According to ML-HSE06, the point defect C_P in Ag3K3P2 in R-3m (remark: further charges may be stable) has an E(0/1−) - E_VBM of 1.12 eV.

At the ML-r2SCAN with HSE06 band edges level, the point defect H_i in HfTe2O6 in P21/c (remark: further charges may be stable) shows an E(0/1−) - E_VBM of 3.56 eV.

At the ML-r2SCAN with HSE06 band edges level, the point defect H_i in orthorhombic indium molybdate (remark: further charges may be stable) shows an E(0/1−) - E_VBM of 4.93 eV.

According to ML-r2SCAN with HSE06 band edges, the point defect Va_S in CBTS in P-1 (remark: further charges may be stable) has an E(0/1−) - E_VBM of 1.60 eV.

At the ML-HSE06 level, the point defect C_O in Ga2MgSe2O2 in R-3m (remark: further charges may be stable) shows an E(0/1−) - E_VBM of 1.63 eV.

At the ML-HSE06 level, the point defect N_O in MnAg2SbO4 in P1 (remark: further charges may be stable) shows an E(0/1−) - E_VBM of 0.49 eV.

According to ML-r2SCAN+rVV10 with HSE06 band edges, Tm on Cu's site in CuHgZnScTe4 in I-4 (remark: further charges may be stable; 4f levels left out) has an E(0/1−) - E_VBM of 1.54 eV.

According to ML-DD-RSH-CAM, the point defect Mg_Sc in ZrScYO5 in P-1 (remark: further charges may be stable) has an E(0/1−) - E_VBM of 1.95 eV.

According to ML-DD-RSH-CAM, the point defect Ag_Zn in ordered Mg0.5Zn0.5O in Pmc21 (remark: further charges may be stable) has an E(0/1−) - E_VBM of 3.28 eV.

According to ML-HSE06, the point defect Ir_Sb in barium antimonate in P-31m (remark: further charges may be stable) has an E(0/1−) - E_VBM of 2.62 eV.

At the ML-HSE06 level, the point defect Li_Ca in Ga2Ca3P4 in C2/c (remark: further charges may be stable) shows an E(0/1−) - E_VBM of 0.00 eV.

At the ML-DD-RSH-CAM level, the point defect Mg_Y in Hf2Y2O5S2 in I4/mmm (remark: further charges may be stable) shows an E(0/1−) - E_VBM of 0.47 eV.

At the ML-r2SCAN+rVV10 with HSE06 band edges level, the point defect Al_Ge in InYGeS4 in P21 (remark: further charges may be stable) shows an E(0/1−) - E_VBM of 0.29 eV.

According to ML-HSE06, the point defect F_i in sodium hexafluorostannate in Fm-3m (remark: further charges may be stable) has an E(0/1−) - E_VBM of 2.76 eV.

At the ML-r2SCAN+rVV10 with HSE06 band edges level, Na on Cd's site in Mg2Cd3Se5 in I-4m2 (remark: further charges may be stable) shows an E(0/1−) - E_VBM of 0.51 eV.

At the ML-r2SCAN with HSE06 band edges level, the point defect N_Se in GeOSe in P4/nmm (remark: further charges may be stable) shows an E(0/1−) - E_VBM of 0.67 eV.

According to ML-r2SCAN with HSE06 band edges, interstitial Ge in LiAl3GeSb2 in P3m1 (remark: further charges may be stable) has an E(0/1−) - E_VBM of 0.72 eV.

According to ML-HSE06, the point defect As_i in zinc silicon arsenide in I-42d (remark: further charges may be stable) has an E(0/1−) - E_VBM of 1.07 eV.

According to ML-HSE06, the point defect Au_Sn in SnCdAg2SeTe3 in Cm (remark: further charges may be stable) has an E(0/1−) - E_VBM of 0.25 eV.

According to ML-HSE06, the point defect Va_Ti in Ti2MgCu2SrO8 in P-3 (remark: further charges may be stable) has an E(0/1−) - E_VBM of 1.60 eV.

According to ML-HSE06, the point defect Au_As in Sr3As4 in Fdd2 (remark: further charges may be stable) has an E(0/1−) - E_VBM of 0.85 eV.

At the ML-HSE06 level, the point defect Co_Ca in cubic calcium indium sulfide (remark: further charges may be stable) shows an E(0/1−) - E_VBM of 2.49 eV.

According to ML-HSE06, the point defect Li_Zn in stannite GaZn2CuS4 (remark: further charges may be stable) has an E(0/1−) - E_VBM of 0.19 eV.

At the ML-r2SCAN with HSE06 band edges level, the point defect Y_Ga in Ga2MgSiN4 in I-42m (remark: further charges may be stable) shows an E(0/1−) - E_VBM of 4.69 eV.